Values estimated by a neural network for real and hypothetical materials (not simulated directly).

Sr2Sn (Fm-3m), temperature: 300; ML-r²SCAN; average lattice thermal conductivity κ_L at 300 K without isotope scattering (Boltzmann transport equation, r2SCAN): 3.5 W m⁻¹ K⁻¹
Zr3V on amorphous HfSiO4; ML-r²SCAN (remark: a learned potential made the glass; this method failed a lab check); effective gate work function φ_m,eff: 3.93 eV
MgAl4SiP6 (C222); ML-HSE06; estimated electronic band gap: 2.19 eV
amorphous SiC (atomic ratio Si:C = 45:55, 2.608 g/cc); ML-r2SCAN+rVV10 (remark: a learned potential made the glass); E: 257 GPa